{"compound": "P4/mmm TiAl(110) on Pm-3m YMg(110)", "method": "ML-r²SCAN+rVV10", "remark": "this method failed a lab check", "W_sep [J m-2]": 2.3}